Estimated by a model fitted to DFT

alpha-aluminum oxide in R-3c, defect pair of silicon incorporated on the aluminum sublattice and scandium incorporated on the aluminum sublattice (SiAl–ScAl); surrogate DFT-HSE06; binding energy (positive if they attract) (between neutral defects) 0.6 eV
4H-SiC in P63mc, B on Si's site next to Mg on Si's site; estimated DFT-HSE06; binding energy (positive if they attract) (B_Si(-1) + Mg_Si(+1) → B_Si–Mg_Si(0)) 0.87 eV
monoclinic hafnia in P2₁/c, defect pair of tellurium incorporated on the oxygen sublattice and tin incorporated on the hafnium sublattice (TeO–SnHf); ML-DFT-HSE06; binding energy (positive if they attract) (Sn_Hf(-2) + Te_O(0) → Sn_Hf–Te_O(-2)) 0.81 eV